These calculated values have been blurred a little, so none is exact

wurtzite GaN, O on N's site next to P on N's site by approximate HSE06 -> Fermi-level-dependent binding energy at the conduction band's bottom -0.05 eV
monoclinic HfO2 (P21/c), Lu-on-Hf substitution paired with an extra Li atom between lattice sites at nearest-neighbour distance by approximate HSE06 (remark: some electrons of Lu_Hf–Li_i(-1) may be the host's own; some electrons of Lu_Hf–Li_i(-2) may be the host's own) -> transition level above valence band (-1/-2) 5.26 eV
4H-SiC, Sn substituting Si and migrating via a Si vacancy carrying total charge 0, unpaired electrons: 2 by approximate r2SCAN -> energy barrier for diffusion (excluding formation) (within the (0 0 1) plane) 5.79 eV